Estimated by a model fitted to DFT

Fd-3m Bi2Ru2O7(100) on Pm-3m TmTl(100) by surrogate r2SCAN+rVV10 → work of separation 4.71 J/m²
Aea2 Si2CN4(100) on Pm-3m CsBr(110) by surrogate r2SCAN+rVV10 → work of separation 0.5 J/m²
rhombohedral Y$_2$C (0001) with a cubic YMg (111) overlayer by surrogate r2SCAN+rVV10 → work of separation 1.59 J/m²
cubic ZnAl$_2$O$_4$ (100) with a tetragonal BiOI (001) overlayer by surrogate r2SCAN+rVV10 → work of separation 0.46 J/m²
tetragonal CoSn$_2$ (110) with a cubic YB$_{12}$ (111) overlayer by surrogate r2SCAN+rVV10 → work of separation 2.77 J/m²
cubic RhSi (100) with a fcc Ni (100) overlayer by surrogate r2SCAN+rVV10 → work of separation 4.6 J/m²
P63/mmc Ti2GaC(0001) on Pnnm FeP2(001) by surrogate r2SCAN+rVV10 (remark: this method failed a lab check: work of separation) → work of separation 4.37 J/m²
P-31m Li2ZrF6(10-10) on Pnma Ca2SiO4(100) by surrogate r2SCAN+rVV10 → work of separation 0.76 J/m²
zinc-blende ZnTe (110) with a bcc Cr (110) overlayer by surrogate r2SCAN+rVV10 (remark: this method failed a lab check: work of separation) → work of separation 1.78 J/m²
hexagonal ZnO (11$\bar{2}$0) with a hexagonal WN (10$\bar{1}$2) overlayer by surrogate r2SCAN+rVV10 (remark: this method failed a lab check: work of separation) → work of separation 2.75 J/m²
hexagonal Pt$_2$Si$_3$ (0001) with a CsCl-type TbZn (110) overlayer by surrogate r2SCAN+rVV10 → work of separation 2.92 J/m²
P6/mmm VB2(10-12) on Fm-3m HoS(100) by surrogate r2SCAN+rVV10 → work of separation 2.22 J/m²
P63/mmc Ti2AlN(10-10) on Fm-3m NbC(100) by surrogate r2SCAN+rVV10 → work of separation 1.72 J/m²
anti-ThCr2Si2-type La$_2$BiO$_2$ (101) with a B2 VTc (111) overlayer by surrogate r2SCAN+rVV10 → work of separation 2.56 J/m²
Fm-3m TaC(100) on P4/mmm TaRu(101) by surrogate r2SCAN+rVV10 → work of separation 3.6 J/m²
tetragonal Pr$_2$O$_2$Te (101) with a cubic Fe (110) overlayer by surrogate r2SCAN+rVV10 (remark: this method failed a lab check: work of separation) → work of separation 1.27 J/m²
Pm-3m SrTl(111) on Pnnm NiSb2(010) by surrogate r2SCAN+rVV10 → work of separation 1.74 J/m²
bcc Nb (110) with a tetragonal BaNb$_4$O$_6$ (001) overlayer by surrogate r2SCAN+rVV10 → work of separation 2.29 J/m²
MAX-phase V$_2$GaC (10$\bar{1}$0) with a tetragonal CoPt (001) overlayer by surrogate r2SCAN+rVV10 → work of separation 3.04 J/m²
tetragonal NbP (103) with a tetragonal TaAs (101) overlayer by surrogate r2SCAN+rVV10 → work of separation 2.29 J/m²
orthorhombic Ti$_9$Se$_2$ (010) with a L12 Ni$_3$Si (100) overlayer by surrogate r2SCAN+rVV10 → work of separation 3.91 J/m²
P63/mmc Dy(0001) on Imm2 Cu2SnTe3(101) by surrogate r2SCAN+rVV10 → work of separation 2.06 J/m²
hexagonal Ti (0001) with a cubic LaZn (111) overlayer by surrogate r2SCAN+rVV10 → work of separation 2.74 J/m²
P-3m1 CaMg2Sb2(0001) on F-43m AlP(111)A by surrogate r2SCAN+rVV10 → work of separation 1.17 J/m²